Machine-learning estimates, not calculations

| Crystal | Method | Work of separation [J/m²] |
|---|---|---|
| orthorhombic WTe₂(001) on a hexagonal NbAu₂(101̄0) substrate | surrogate r2SCAN+rVV10 | 1.65 |
| P63/mmc Pt2B(10-10) on R-3m LiPb(11-20) | surrogate r2SCAN+rVV10 | 2.01 |